# Neural-network predictions for materials that may not exist (not simulated directly)

Task: estimate the ML-r2SCAN and r2SCAN+rVV10 result for InMgAgTe3 (Cm).
Answer: static dielectric constant 10

Q: What does ML-r2SCAN meta-GGA give for RaSr3F8 (Pbcm)?
A: The static dielectric constant is 8.

Task: estimate the ML-r2SCAN+rVV10 with HSE06 band edges result for the tetragonal ZrO2(001)/rhombohedral MoS2(0001) heterointerface.
Answer: valence offset (film less substrate) -3.1 eV

Task: estimate the ML-HSE06 hybrid DFT result for Ir2CaO4 (Fd-3m).
Answer: predicted band gap 2.9 eV